# A fitted model's guesses for known or invented materials

a-Te0.66Si0.17Sb0.17 was studied in ML-r2SCAN+rVV10 (remark: a learned potential made the glass), where its formation energy equals 0.02 eV/atom.

Y2Mg12ScZn6 [#65] was studied in ML-r²SCAN, where its plasma frequency equals 3.74 eV.

a-As0.41Se0.29Si0.22Ge0.08 was studied in ML-r2SCAN with HSE06's shift (remark: a learned potential made the glass; this method failed a lab check), where its predicted Tauc gap equals 1.34 eV.

the interface between YZn12 and SiGe(110) was studied in ML-r²SCAN, where its interface energy equals 0.85 J/m².

Within ML-r2SCAN with HSE06 band edges, Cr substituting for Mg (Cr_Mg) in Mg3TaO5 [#143] (remark: further charges may be stable) is found to have a transition level above valence band (0/-1) of 1.50 eV.

Mg4ZrN4 [#13] was studied in ML-r²SCAN, where its bulk modulus equals 124 GPa.

The Te self-interstitial (Te_i) in Zn2Be3Te5 [#5] (under the most favorable growth conditions for the defect) was studied in ML-r2SCAN with HSE06 band edges (remark: further charges may be stable), where its formation energy with Fermi level in mid gap equals 3.35 eV.

Within ML-r2SCAN+rVV10, a Ga(010) coating on rutile-type MgF2(101) (remark: this method failed a lab check) is found to have a work of separation of 0.37 J/m².

Mn2Fe3Hg3F20 [#1] was studied in ML-HSE06, where its predicted band gap equals 2.74 eV.

largely disordered PdY on amorphous HfSiO4 was studied in ML-r²SCAN (remark: a learned potential made the glass), where its unrelaxed work of separation equals 2.89 J/m².

Ba3Zr2TiO9 [#148] was studied in ML-r2SCAN+U, where its bulk modulus equals 157 GPa.

the LaN(100)/hexagonal CdS(0001)A heterointerface was studied in ML-r2SCAN+rVV10 with HSE06 band edges, where its valence offset (film less substrate) equals 1.14 eV.

amorphous zirconium hafnium oxynitride (Zr0.6Hf0.4O0.938N0.708) was studied in ML-r²SCAN (remark: a learned potential made the glass), where its static dielectric constant equals 27.3.

Within ML-PBEsol, Mg6Sc3Ti4MnIr [P21/m] is found to have a formation energy of -0.13 eV/atom.

Sn substituting for In (Sn_In) in ZnInAlO4 [#63] was studied in ML-r2SCAN with HSE06 band edges (remark: further charges may be stable), where its transition level above valence band (+1/0) equals 3.31 eV.

Within an ML model of a dielectric-dependent hybrid + SOC, NaTaO3/Ba0.5Sr0.5ZrO3 on BaSnO3(001) (remark: this method failed a lab check) is found to have an electron barrier from the first layer into the second of 1.34 eV.